ML estimates for possibly hypothetical materials (not first-principles results):

KNbTeO<sub>6</sub> (P-31c) / ML-DFT-HSE06 / predicted electronic band gap 3.78 eV
Ta(110)–PbF<sub>2</sub>(110) interface / ML-r2SCAN+rVV10 with HSE06 band edges / n-type SBH 2.19 eV